Approximate values: calculated results with some random noise added.

Using approximate hybrid DFT (HSE06), we find that the dopant energy on the Ge lattice site in the second Ge atomic layer from the interface, relative to the primary interface site for an interfacial Tl_Ge or Tl_Si defect in the Ge/Si(110) heterostructure (1.59×10¹⁴ atoms/cm²) is 0.00 eV.
According to approximate DFT (r2SCAN), the E(interstitial at interface) − E(main interface site) for O as an interstitial at the interface of Si on Si0.75Ge0.25(001) (1.66×10¹⁴ per cm²) (remark: the alloy is an ordered stand-in; a nearly equal site gives another shift) equals about -0.03 eV.
The approximate DFT (r2SCAN) data give the energy on the Si site in the first atomic layer of Si₀.₅Ge₀.₅ relative to the main interface site for the Si₀.₅Ge₀.₅/Si(111) heterostructure with an interfacial Ge or Si atom replaced by Mg (1.95×10¹⁴ atoms/cm²) (remark: the alloy is an ordered stand-in) as 0.0 eV.
[approximate DFT (r2SCAN)] The energy for Ga-site substitution in the Al₀.₅Ga₀.₅As interior with respect to the main interfacial site for Al- or Ga-site Sc at the Al₀.₅Ga₀.₅As-on-GaAs(001) interface (1.56×10¹⁴ atoms/cm²) is -0.01 eV.
For the energy for As-site substitution in the second AlAs atomic layer with respect to the main interfacial site of C in place of As at the interface of AlAs on GaAs(001) (1.56×10¹⁴ per cm²), approximate DFT (r2SCAN) yields about 0.0 eV.
The predicted energy on the substitutional site in the first atomic layer of Ge relative to the main interface site for an interfacial In_Ge or In_Si defect in the Ge/Si(111) heterostructure (1.95×10¹⁴ atoms/cm²), using approximate hybrid DFT (HSE06), is 0.12 eV.
Going by approximate DFT (r2SCAN), the interstitial energy in the GaAs interior with respect to the main interface site for Cl as an interstitial at the interface of Al0.5Ga0.5As on GaAs(001) (1.56×10¹⁴ per cm²) should be about 0.22 eV.
Evaluating the ΔE (main interface site → interstitial site in Si interior) for the O interstitial at the interface between Si₀.₇₅Ge₀.₂₅ and the Si(001) substrate (1.69×10¹⁴ atoms/cm²) (remark: the alloy is an ordered stand-in; a nearly equal site gives another shift) with approximate DFT (r2SCAN) gives 0.12 eV.
Note on the AlAs/GaAs(001) heterostructure with an interfacial As atom replaced by P (1.56×10¹⁴ atoms/cm²): energy for As-site substitution in the GaAs interior with respect to the main interfacial site with approximate hybrid DFT (HSE06) is 0.12 eV.
With exchange and correlation described by approximate hybrid DFT (HSE06), the E(interstitial at interface) − E(main interface site) for F_i at the In₀.₅Al₀.₅As/InP(001) heterointerface (1.43×10¹⁴ atoms/cm²) is about 0.0 eV.
